Machine-learning estimates, not calculations

According to estimated HSE06, a complex of Te occupying one O site and a single B atom replacing Hf at nearest-neighbour separation in m-HfO2 has a binding energy (positive if they attract) (B_Hf(-1) + Te_O(0) → B_Hf–Te_O(-1)) of 2.48 eV.